# Learned estimates of DFT results for known or invented materials (not calculations)

Hf2CrIn4TeI13 in P2_1/c by ML-r2SCAN+rVV10 -> estimated band gap 0.68 eV
Na2YMg3Mo2N in Cmc2_1 by ML-r2SCAN meta-GGA -> estimated band gap 0.00 eV